Formula & Symmetry & Case & Theory & Heat-capacity-weighted anharmonic linewidth (% of frequency) \\
\hline
YHfAsO6 & P-31c, No. 163 & calculated at 300 K & ML-r2SCAN meta-GGA & 1.49 \\
BaZnRuF6 & I-4c2, No. 120 & calculated at 300 K & ML-r2SCAN+U & 6.17 \\
Ca4SbAsO & I4mm, No. 107 & calculated at 300 K & ML-r2SCAN+rVV10 & 2.62 \\
Sm3NiGaS7 & P63 & at 300 K & ML-r2SCAN meta-GGA & 2.08 \\
zinc hexafluorogermanate & R-3, No. 148 & calculated at 300 K & ML-r2SCAN meta-GGA & 2.87 \\
KLa3GdAg3HgTe9 & P-1, No. 2 & calculated at 300 K & ML-r2SCAN+rVV10 & 5.59 \\
HoPO3 & C2/c & at 300 K & ML-r2SCAN meta-GGA & 2.10 \\
Rb2Be6CuP5 & Cmcm, No. 63 & calculated at 300 K & ML-r2SCAN+rVV10 & 1.25 \\
SrON & I4/mmm & at 300 K & ML-r2SCAN meta-GGA & 4.71 \\
AgIn5Se4S4 & P-42m, No. 111 & calculated at 300 K & ML-r2SCAN meta-GGA & 2.23 \\
C7H4N2O2 & P212121, No. 19 & calculated at 300 K & ML-r2SCAN meta-GGA & 4.31 \\
In2Si3S9 & Cmc21, No. 36 & calculated at 300 K & ML-r2SCAN+rVV10 & 1.85 \\